1. Y2Ti2ZnGeTeO13 [P-1], Ge vacancy, in the growth that favours it most: ML-r²SCAN with HSE06 band edges (remark: further charges may be stable) defect formation energy ΔHD,q (q = +2, EF = EV) 2.88 eV
2. YScRh10 [Pmmm]: ML-r²SCAN optical absorption per unit volume of a small spherical particle in water between 700 and 1350 nm 2.61 μm²/μm³